Estimates only: a machine-learned model predicted what each named method would give, and no value below is a calculation or measurement. Some random noise has been added.

The relaxed interfacial work of separation for Tl (0001) deposited over 8.1 C atoms per square nanometre on Ti-terminated Ti2AlN (0001) (remark: not checked against measurements), according to ML-predicted r²SCAN, is 1.2 J/m^2.
The ML-predicted r²SCAN result for the film-substrate work of separation (including relaxation, with the impurity remaining on the surface where it is more stable) of a layer of Zn (0001) on a substrate of C-terminated WC (0001) with 9.8 F atoms per square nanometre sandwiched between them (remark: not checked against measurements) is 2.66 J/m^2.
Q: What is the ML-predicted r²SCAN relaxed separation work for Sb (0001) in contact with YB6 (111) across an interface containing N at a dose of 6.1e14 cm^-2 (remark: not checked against measurements)? A: 0.1 J/m^2.
In ML-predicted r²SCAN+rVV10, the relaxed work of separation (impurity left on the energetically preferred surface) associated with an interface holding a sheet density of 7.0e14 N atoms per cm² between Rh (001) and ScPO4 (100) (remark: this method failed a lab check: a work of adhesion's change between two substrates) is 0.7 J/m^2.
If ML-predicted r²SCAN is used for the TiN (001)-on-CaF2 (110) interface carrying Cl impurities at 1.3e15 cm⁻² (remark: not checked against measurements), the resulting film-substrate work of separation (including relaxation, with the impurity remaining on the surface where it is more stable) is 0.2 J/m^2.
We report the ML-predicted r²SCAN+rVV10 relaxed interfacial work of separation for the NiAl (110)/SrO-terminated SrTiO3 (001) interface after the addition of 7.7 atoms of O per square nanometre (remark: this method failed a lab check: a work of adhesion's change between two substrates) as about 1.3 J/m^2.
We consider MoC (10-10) covered first with an amount of O equivalent to 2.00 ML and then with Ba (110) (remark: not checked against measurements), for which the ML-predicted r²SCAN work of adhesion (energy per area to part the interface into relaxed surfaces, leaving the impurity where the energy is lower) is 0.6 J/m^2.
Property: relaxed work of separation; system: an overlayer of Ru (0001) on Ta2C (01-12) with 1/3 ML of N at the buried interface (remark: not checked against measurements); ML-predicted r²SCAN value: 2.86 J/m^2.
We report the ML-predicted r²SCAN+rVV10 work of separation (relaxed separated slabs minus the joined interface, per unit area, with the impurity on its preferred side) for the interface between Rh (111) and YF3 (010) containing 11.7 Cl atoms per square nanometre (remark: this method failed a lab check: a work of adhesion's change between two substrates) as about 0.2 J/m^2.
Applied to Mo-terminated MoB2 (0001) covered first with Cl at a coverage of 3/4 ML and then with Au (111) (remark: this method has passed no lab check, and failed one on pairs that react), ML-predicted r²SCAN+rVV10 gives the relaxed work of adhesion as 0.48 J/m^2.
Method: ML-predicted r²SCAN+rVV10; property: relaxed work of separation (cost per unit area of detaching the film, with the impurity on the more favourable face); structure: In (101) deposited over 1.22 ML of B on C-terminated W2C (110) (remark: this method has passed no lab check, and failed one on pairs that react); value: 1.58 J/m^2.
The table lists the ML-predicted r²SCAN relaxed work of separation (cost per unit area of detaching the film, with the impurity on the more favourable face) for the Au (111)/VB (101) boundary decorated with 11.8 S atoms per square nanometre (remark: not checked against measurements) as about 0.03 J/m^2.
For a system consisting of ZrC (001) coated with Tl (0001), with N at a coverage of 1.33 ML at the boundary (remark: this method has passed no lab check, and failed one on pairs that react), the ML-predicted r²SCAN+rVV10 work of separation after relaxation is 0.9 J/m^2.
Estimated relaxed separation energy per unit area for RuAl (110) on LaAlO3 (10-14) with B at an areal density of 9.9 nm^-2 where the two meet (remark: not checked against measurements) (ML-predicted r²SCAN): 1.88 J/m^2.
Estimated relaxed adhesion energy (work per area to split the interface, minimized over which surface keeps the impurity) for Nb (110) in contact with GaN (10-10) across an interface containing 0.83 ML of Mg (remark: this method failed its lab check) (ML-predicted r²SCAN+rVV10): about 2.19 J/m^2.
ML-predicted r²SCAN+rVV10 puts the relaxed work of separation for MgO (001) coated with Ba (110), with a sheet density of 4.7e14 Al atoms per cm² at the boundary (remark: this method failed a lab check: a work of adhesion's change between two substrates) at 0.31 J/m^2.
For a system consisting of the Nb (110)/NbB (111) boundary decorated with 12.1 H atoms per square nanometre (remark: this method has passed no lab check, and failed one on pairs that react), the ML-predicted r²SCAN+rVV10 work of adhesion (energy per area to part the interface into relaxed surfaces, leaving the impurity where the energy is lower) is about 3.43 J/m^2.
